{"formula": "TiZrCa11B4N24", "sg": "P2_1", "xc": "ML-r²SCAN", "ε_elec from r2SCAN": 4.88}
{"formula": "PdGaLaS4", "sg": "P2_1/c", "xc": "ML-HSE", "ε∞": 6.78}